Machine-learning estimates, not calculations

Task: estimate the estimated HSE06 result for S on O's site next to Ti on Hf's site in HfO2 [Pca21].
Answer: binding energy (positive if they attract) (S_O(+2) + Ti_Hf(0) → S_O–Ti_Hf(+2)) 1.01 eV

Q: What does ML-HSE06 give for Ni on Zn's site next to a vacancy of Zn in zinc-blende ZnS [F-43m]?
A: The binding energy (positive if they attract) (Ni_Zn(0) + v_Zn(+1) → Ni_Zn–v_Zn(+1)) is 0.37 eV.

Task: estimate the ML-HSE06 result for a complex of a substitutional Si dopant and a C interstitial in diamond (carbon).
Answer: binding energy (positive if they attract) (Si_C(0) + C_i(0) → Si_C–C_i(0)) 1.21 eV

Task: estimate the ML-estimated HSE06 result for a complex of an In-on-Hf substitution and a Sc-on-Hf substitution in HZO [No. 7] (chemically ordered alloy).
Answer: binding energy (positive if they attract) (Fermi level at the conduction band's bottom) -0.13 eV

Q: What does ML-predicted HSE06 give for a complex of a Fe interstitial defect and a N interstitial in wurtzite aluminum nitride [No. 186]?
A: The binding energy (positive if they attract) (Fermi level at mid-gap) is 1.77 eV.

Q: What does ML-predicted HSE06 give for F on N's site next to a vacancy of N in wurtzite GaN [P63mc]?
A: The binding energy (positive if they attract) (F_N(0) + v_N(+1) → F_N–v_N(+1)) is 0.74 eV.

Task: estimate the estimated HSE06 result for a complex of a Hf-on-Al substitution and a Na-on-Al substitution in rhombohedral LAO.
Answer: binding energy (positive if they attract) (Hf_Al(+1) + Na_Al(0) → Hf_Al–Na_Al(+1)) 0.22 eV

Q: What does ML-estimated HSE06 give for a complex of a Ca-on-In substitution and a Li-on-Zn substitution in IGZO [No. 10] (chemically ordered alloy)?
A: The binding energy (positive if they attract) (Ca_In(0) + Li_Zn(0) → Ca_In–Li_Zn(0)) is 0.33 eV.

Task: estimate the ML-HSE06 result for a complex of a Zr-on-Al substitution and a N interstitial defect in corundum (aluminum oxide).
Answer: binding energy (positive if they attract) (Zr_Al(0) + N_i(-1) → Zr_Al–N_i(-1)) 0.96 eV

Q: What does ML-predicted HSE06 give for a complex of a H interstitial defect and a Li interstitial defect in diamond-cubic germanium?
A: The binding energy (positive if they attract) (between neutral defects) is 1.44 eV.

Q: What does surrogate HSE06 give for a complex of a F-on-O substitution and a C interstitial defect in beta-gallium(III) oxide [No. 12]?
A: The binding energy (positive if they attract) (F_O(+1) + C_i(0) + 2 e⁻ → F_O–C_i(-1)) is 0.44 eV.

Q: What does estimated HSE06 give for a complex of a Cu-on-Sn substitution and a F-on-O substitution in cassiterite (stannic oxide)?
A: The binding energy (positive if they attract) (Cu_Sn(-3) + F_O(+1) → Cu_Sn–F_O(-2)) is 1.93 eV.